Estimated by a model fitted to DFT

orthorhombic YSi(111)/cubic CaS(100) junction by ML-estimated r2SCAN+rVV10 (remark: this method failed a lab check: work of separation) => interfacial work of separation 0.61 J m⁻²
hexagonal YGa$_{2}$(10-11)/rhombohedral TlBiTe$_{2}$(0001) junction by ML-estimated r2SCAN+rVV10 (remark: this method failed a lab check: work of separation) => interfacial work of separation 0.5 J m⁻²
cubic GaSb(111)A/paraelectric BaAl$_{2}$O$_{4}$(0001) junction by ML-estimated r2SCAN+rVV10 => interfacial work of separation 0.91 J m⁻²
fcc Pd(110)/C15 LuIr$_{2}$(100) junction by ML-estimated r2SCAN+rVV10 => interfacial work of separation 4.51 J m⁻²
fcc Au(100)/hexagonal SrCuAs(11-20) junction by ML-estimated r2SCAN+rVV10 (remark: this method failed a lab check: work of separation) => interfacial work of separation 1.8 J m⁻²
α-Al(100)/rhombohedral ZnTiO$_{3}$(0001) junction by ML-estimated r2SCAN+rVV10 (remark: this method failed a lab check: work of separation) => interfacial work of separation 1.14 J m⁻²
Pm-3m PaIr3(100) on Fm-3m Au(100) by ML-estimated r2SCAN+rVV10 => interfacial work of separation 3.61 J m⁻²
tetragonal Pt$_{3}$Ge(101)/cubic LaMg$_{2}$(111) junction by ML-estimated r2SCAN+rVV10 => interfacial work of separation 3.78 J m⁻²
trigonal SrGeTeO$_{6}$(11-22)/rhombohedral Sb$_{2}$Te$_{3}$(0001) junction by ML-estimated r2SCAN+rVV10 => interfacial work of separation 0.32 J m⁻²
L21 Co$_{2}$FeAl(110)/orthorhombic BaAg$_{2}$(011) junction by ML-estimated r2SCAN+rVV10 => interfacial work of separation 1.91 J m⁻²
rock-salt TbAs(100)/C49 ZrSi$_{2}$(010) junction by ML-estimated r2SCAN+rVV10 => interfacial work of separation 1.97 J m⁻²
hexagonal ScTe(10-13)/cubic CoAl(100) junction by ML-estimated r2SCAN+rVV10 => interfacial work of separation 3.98 J m⁻²
P-31c Ti6O(10-10) on I4/mcm Mo5Si3(100) by ML-estimated r2SCAN+rVV10 => interfacial work of separation 5.21 J m⁻²
Ba(110) on a MgO(110) (rock salt structure) substrate by ML-estimated r2SCAN+rVV10 (remark: this method failed a lab check: a work of adhesion's change between two substrates) => interfacial work of separation 1.43 J m⁻²
R-3m RbLaSe2(0001) on R-3m NaYS2(0001) by ML-estimated r2SCAN+rVV10 => interfacial work of separation 0.79 J m⁻²
tetragonal V$_{3}$B$_{2}$(100)/tetragonal Pd$_{4}$Se(100) junction by ML-estimated r2SCAN+rVV10 => interfacial work of separation 4.99 J m⁻²
hexagonal Co(10-10)/hexagonal Ru$_{2}$B$_{3}$(10-11) junction by ML-estimated r2SCAN+rVV10 => interfacial work of separation 4.34 J m⁻²
Fm-3m Al(100) on I41md NbP(001) by ML-estimated r2SCAN+rVV10 => interfacial work of separation 3.6 J m⁻²
Pb(001) on a HfSiO$_{4}$(100) (zircon structure) substrate by ML-estimated r2SCAN+rVV10 (remark: this method failed a lab check: a work of adhesion's change between two substrates) => interfacial work of separation 0.42 J m⁻²
pyrite-type PdSb$_{2}$(100)/cubic LaZn(111) junction by ML-estimated r2SCAN+rVV10 => interfacial work of separation 2.2 J m⁻²
cubic K$_{2}$SiF$_{6}$(111)/hexagonal MoS$_{2}$(0001) junction by ML-estimated r2SCAN+rVV10 => interfacial work of separation 0.22 J m⁻²
tetragonal SnF$_{4}$(001)/tetragonal HgI$_{2}$(001) junction by ML-estimated r2SCAN+rVV10 => interfacial work of separation 0.15 J m⁻²
P42/m PdS(110) on P42/mnm ZnF2(110) by ML-estimated r2SCAN+rVV10 => interfacial work of separation 0.29 J m⁻²
P4/mmm FePt(101) on R-3m CaCN2(01-12) by ML-estimated r2SCAN+rVV10 (remark: this method failed a lab check: work of separation) => interfacial work of separation 0.7 J m⁻²
cubic MgTe$_{2}$(100)/cubic Rb$_{2}$O(100) junction by ML-estimated r2SCAN+rVV10 => interfacial work of separation 0.4 J m⁻²
bcc Na(110)/monoclinic InTaO$_{4}$(110) junction by ML-estimated r2SCAN+rVV10 (remark: this method failed a lab check: work of separation) => interfacial work of separation 2.13 J m⁻²
P6/mmm YB2(11-20) on Im-3m W(100) by ML-estimated r2SCAN+rVV10 => interfacial work of separation 4.46 J m⁻²
tetragonal FeNi(001)/tetragonal Nb$_{5}$Si$_{3}$(100) junction by ML-estimated r2SCAN+rVV10 => interfacial work of separation 4.3 J m⁻²
Pmmn Cu3Al(001) on Fm-3m NdSe(100) by ML-estimated r2SCAN+rVV10 => interfacial work of separation 1.74 J m⁻²
orthorhombic ScSi(001)/monoclinic ScTaO$_{4}$(110) junction by ML-estimated r2SCAN+rVV10 (remark: this method failed a lab check: work of separation) => interfacial work of separation 1.41 J m⁻²
cubic HfRu(100)/orthorhombic SrHfO$_{3}$(101) junction by ML-estimated r2SCAN+rVV10 (remark: this method failed a lab check: work of separation) => interfacial work of separation 1.97 J m⁻²
ZrSi2-type HfGe$_{2}$(010)/rock-salt ThP(100) junction by ML-estimated r2SCAN+rVV10 => interfacial work of separation 1.74 J m⁻²